Surrogate-model predictions for possibly hypothetical materials.

With ML-r2SCAN with HSE06's shift, we obtain for melt-quenched amorphous Si₀.₅₈Y₀.₃₇Zr₀.₀₅OxNy (N/(N+O) = 0.3) (remark: a learned potential made the glass; this method failed a lab check) a predicted Tauc gap of 4.39 eV.
Calculations on Pt3Os on amorphous HfO2 with ML-r2SCAN (remark: a learned potential made the glass) yield an unrelaxed W_ad of 1.60 J/m^2.